Predictions of a model fitted to DFT

ML-r²SCAN gives La2CuAu4Ge3 (P-4m2) a highest plasma frequency of 4.4 eV. ML-r²SCAN gives V₇CrRu₂Rh₁₄ (Fmm2) a highest plasma frequency of 3.3 eV.